Surrogate-model predictions for real and hypothetical materials (not simulated directly):

Within ML-r2SCAN+rVV10, rhodium dissolved at low concentration in rhombohedral As in R-3m is found to have a solution enthalpy referenced to the pure solute element of 0.0 eV.
Within ML-HSE06+SOC, the interface of InAsP (P content 62.5%) with CdSe, strained to Hg0.3125Cd0.6875S (001) (remark: this method failed a lab check) is found to have a valence band step from CdSe to InAs0.375P0.625 of 0.5 eV.
Within ML-r2SCAN+rVV10, triclinic Cl3H8N4OReSc7 in P-1 is found to have an electron band mass of 4 mₑ.
amorphous 76.5SiO2–17.9Al2O3–5.6Y2O3 (mol%) was studied in ML-r2SCAN (remark: a learned potential made the glass), where its formation energy per atom (ΔEf) equals -3.0 eV atom⁻¹.
Within ML-G0W0 with spin-orbit coupling, tetragonal GaNaP2 in P-42_1m is found to have an estimated E_gap of 2.1 eV.
B and Ru on each other's sites in Ru5B2P in I4/mcm (charge: 0) was studied in ML-r2SCAN, where its E_f (close antisite pair) equals 3.7 eV.
Within ML-r2SCAN, the AuRu/Al2O3 interface (remark: a learned potential made the glass) is found to have an unrelaxed W_sep of 0.5 J m-2.
Within ML-r2SCAN+rVV10, monoclinic AtBr5Rb6 in C2/m is found to have an electron band mass of 0.4 mₑ.
amorphous Si28W6Te66 was studied in ML-r2SCAN+rVV10 (remark: a learned potential made the glass), where its mass density (ρ) equals 4.7 g/cm^3.
the (010) monoclinic Pt3Si2Tb surface in C2/m was studied in ML-r2SCAN, where its surface formation energy equals 1.6 J m-2.
Within ML-r2SCAN on a learned potential's paths, Ba migration by the vacancy mechanism in Ba2Ti2Ga2O7 in P42 (charge: 2, path: the easiest) is found to have a migration barrier Em of 2.2 eV.
cubic CdTe4Y2 in Pm-3 was studied in ML-r2SCAN, quasi-harmonic to first order, where its mean linear thermal expansion coefficient at room temperature from r2SCAN equals 7 ppm/°C.
Within ML-r2SCAN, the MoNi3/CdSe(0001) interface is found to have an interface energy E_int of 1.1 J m-2.
a stack with a mixed oxide of barium (50%) and lanthanum (50%) between amorphous SiO2 and amorphous HfO2 was studied in ML-r2SCAN (remark: a learned potential made the glass; this method failed a lab check; the HfO2 is largely crystalline), where its ΔVt equals -1.06 V.
the crystalline TiN/HfO2 interface was studied in ML-r2SCAN (remark: a learned potential made the glass), where its unrelaxed W_sep equals 1.8 J m-2.
Within ML-r2SCAN, the (31-2) monoclinic O6PtSc2Zr surface in C2/m is found to have a surface formation energy of 1.0 J m-2.
the Nb6C5/BP(001) interface was studied in ML-r2SCAN with HSE06 band edges (remark: this method failed a lab check), where its φBn equals 1.0 eV.
Ca2MgZn8 in P4/mmm was studied in ML-r2SCAN, where its G equals 24 GPa.
the Al3Tc/HfSiO4 interface was studied in ML-r2SCAN (remark: a learned potential made the glass; this method failed a lab check), where its effective metal work function equals 4.0 eV.
Within ML-r2SCAN+rVV10, Ta2NbMoS8 in Pmm2 is found to have a B0 of 54 GPa.
Within ML-r2SCAN+rVV10 with HSE06 band edges, trigonal CaI2(0001)/cubic BaZrO3(100) is found to have a valence band step from BaZrO3 to CaI2 of -0.6 eV.
triclinic Cu7O24Sn2V6 in P-1 was studied in ML-r2SCAN+U, where its formation energy equals -1.8 eV atom⁻¹.
the PdTe/GaN(10-10) interface was studied in ML-r2SCAN with HSE06 band edges (remark: this method failed a lab check), where its φBn equals 1.4 eV.
Within ML-r2SCAN, tetragonal O10Sr4Zr3 in I4/mmm is found to have an ε_elec from r2SCAN of 4.0.
Within ML-r2SCAN with HSE06 band edges, P on Si's site in Cu2BeSiS4 in I-42m (remark: further charges may be stable) is found to have a (+/0) charge transition level above the VBM of 1.2 eV.
Within ML-r2SCAN, the (100) monoclinic CoO3Re surface in C2/m is found to have an IP of 4.5 eV.
Within ML-r2SCAN with HSE06's shift, amorphous 91.3HfO2–8.7Ta2O5 (mol%) (remark: a learned potential made the glass; this method failed a lab check) is found to have an estimated Eg (Tauc) of 5.0 eV.
Within ML-HSE06+SOC, the interface of ZnTe with CdMgTe (Cd content 87.5%), strained to Hg0.25Zn0.75Te (001) (remark: this method failed a lab check) is found to have a valence band step from Cd0.875Mg0.125Te to ZnTe of 0.0 eV.
Within ML-HSE06, S vacancy in Cu2GaAlSe2S2 in C2 (remark: further charges may be stable) is found to have a (0/−) charge transition level above the VBM of 1.6 eV.
Within ML-r2SCAN, the (001) orthorhombic Pd3S2 surface in Cmcm is found to have a vacuum work function of 5.1 eV.
Within ML-r2SCAN, amorphous Ge34Sb26Te40 (remark: a learned potential made the glass) is found to have a static dielectric constant of 37.
Within ML-r2SCAN, the Ta5Si3/diamond(001) interface is found to have an interface energy E_int of 4.3 J m-2.